Calculated results with some random noise added

wurtzite AlN, substitutional Ga on the Al site with Ti on the Al sublattice as its nearest neighbour; approximate HSE06; binding energy of the pair in charge state -1 0.52 eV
4H-SiC, single B atom replacing C as a nearest neighbour of S on the C sublattice; approximate HSE06; binding energy of the pair in charge state -1 0.61 eV